Estimated by a model fitted to DFT

formula & space group & case & theory & remark & result \\
\hline
monoclinic ZrO2 & - & complex of La on the Zr sublattice and Zn on the Zr sublattice at nearest-neighbour separation & estimated HSE06 & shallow levels aren't counted & position of the -1/-3 level above the VBM 1.81 eV \\
wurtzite AlN & P63mc & Cl_N-Y_Al complex & ML-HSE06 & shallow levels aren't counted & E(+1/0) − E_VBM 4.81 eV \\
m-HfO2 & - & nearest-neighbor pair of niobium on the hafnium site and bromine replacing an oxygen atom & surrogate HSE06 & shallow levels aren't counted & +2/+1 thermodynamic level (from VBM) 3.34 eV \\
4H-SiC & - & single Sn atom replacing C paired with As substituting for Si at nearest-neighbour distance & ML-HSE06 & shallow levels aren't counted & +2/+1 ionization level above the VBM 0.18 eV \\
wurtzite GaN & P63mc & Ca on Ga's site next to interstitial C & ML-predicted HSE06 & shallow levels aren't counted & transition level for +1/0 relative to the VBM 1.73 eV \\